compound	method	remark	predicted band gap E_g including band-tail states [eV]
a-Si0.7Sc0.3O1.487N0.242	ML-r²SCAN	a learned potential made the glass	3.5